Machine-learning estimates, not calculations

| Compound | Space group | System | Method | Remark | Result |
|---|---|---|---|---|---|
| hafnium oxide | Pca21 | Hf_i-B_Hf associate | ML-HSE06 | shallow levels aren't counted | (3−/4−) CTL above the VBM 5.74 eV |
| 4H-silicon carbide | - | vacancy-assisted diffusion of substitutional vanadium on silicon sites, q=+1 | surrogate r²SCAN | - | migration barrier 5.69 eV |